Machine-learning estimates, not calculations

film of cubic ScSe(100) on hexagonal NiSb(10-11) | estimated r²SCAN+rVV10 | work of separation 1.8 J/m²
film of orthorhombic ZrGe2(001) on cubic DyH2(110) | estimated r²SCAN+rVV10 | work of separation 1.6 J/m²